C2H8B2F6LiNO (Cmcm) was studied in ML-r²SCAN, where its longitudinal elastic wave velocity (vl) equals 4.54 km s⁻¹. Within ML-r²SCAN, AuSc2 (C2/m) is found to have a longitudinal elastic wave velocity (vl) of 4.25 km s⁻¹. Within ML-r²SCAN, Sc4LaAs5 (I4/m) is found to have a longitudinal elastic wave velocity (vl) of 5.52 km s⁻¹. Rh10Cu7Zn7Sc2 (Pm) was studied in ML-r²SCAN, where its longitudinal elastic wave velocity (vl) equals 5.16 km s⁻¹. As2Se2O9 (Cc) was studied in ML-r²SCAN, where its longitudinal elastic wave velocity (vl) equals 4.74 km s⁻¹. Within ML-r²SCAN, ZnAuTi2 (P4/mmm) is found to have a longitudinal elastic wave velocity (vl) of 4.77 km s⁻¹. Within ML-r2SCAN+U, NiLi3F6 (P21/c) is found to have a longitudinal elastic wave velocity (vl) of 5.72 km s⁻¹. Within ML-r²SCAN, Ba6C5 (C2/m) is found to have a longitudinal elastic wave velocity (vl) of 2.73 km s⁻¹.